Values estimated by a neural network for real and hypothetical materials (not first-principles results).

At the ML-r2SCAN meta-GGA level, La<sub>2</sub>Pd<sub>3</sub>Pt<sub>4</sub>In [P-4m2, no. 115] shows a reflectance (550 nm) of 54 %. At the ML-r2SCAN meta-GGA level, BiPaV<sub>2</sub>O<sub>8</sub> [I-4m2, no. 119] shows a states at Fermi level with spin-orbit coupling of 0.14 per eV per atom. At the ML-r2SCAN meta-GGA level, NaGd<sub>4</sub>S<sub>5</sub> [I4/m, no. 87] (remark: probably metallic, and in good metals electrons carry most of the heat) shows a minimum lattice thermal conductivity of 0.74 W/(m K). According to ML-r2SCAN meta-GGA, Y<sub>2</sub>SiO<sub>5</sub> [Pnma, no. 62] has a zero point energy of 76 meV/atom. At the ML-r2SCAN meta-GGA level, Y<sub>5</sub>Cr [P4/mmm, no. 123] shows a universal anisotropy index of 0.7. According to ML-r2SCAN meta-GGA, NdPd2Sb2 [P4/nmm, #129] has an interband ε2 (5 eV) of 7.4. At the ML-r2SCAN meta-GGA level, Bi<sub>3</sub>Ta<sub>3</sub>O<sub>11</sub> [Pn-3, no. 201] shows a formation energy with spin-orbit coupling of -2.3 eV/atom. According to ML-r2SCAN meta-GGA, PdAl<sub>2</sub> [I4/mmm, no. 139] has a resistivity times mean free path along best axis of 10 ×10⁻¹⁶ Ω m².